Surrogate-model predictions for real and hypothetical materials:

ML-DFT (r2SCAN) predicts that the (011̄2) facet of SeO₃ (selenium(VI) oxide) (R3̄c, no. 167) has a mean in-plane tensile surface stress of -0.1 N/m. ML-DFT (r2SCAN) gives the (001) facet of MgIrSn₄ (I4/mcm, no. 140) a mean in-plane tensile surface stress of 0.9 N/m. ML-DFT (r2SCAN) gives the (31-2) surface of Tc2P3 (C2/m) a mean in-plane tensile surface stress of 1.5 N/m. ML-DFT (r2SCAN) gives the (001) facet of Sr₉Mg₆In₅ (P4/mmm, no. 123) a mean in-plane tensile surface stress of 0.3 N/m. ML-DFT (r2SCAN) gives the (100) facet of ZrMoSi (Pnma, no. 62) a mean in-plane tensile surface stress of 2.1 N/m. ML-DFT (r2SCAN) predicts that the (110) surface of HfZr3N4 (Pm-3m) has a mean in-plane tensile surface stress of 2.7 N/m. ML-DFT (r2SCAN) predicts that the (110) surface of Li2EuSiS4 (I-42m) has a mean in-plane tensile surface stress of 0.3 N/m. ML-DFT (r2SCAN) gives the (010) facet of AgSbSn₃ (C2/m, no. 12) a mean in-plane tensile surface stress of 0.3 N/m.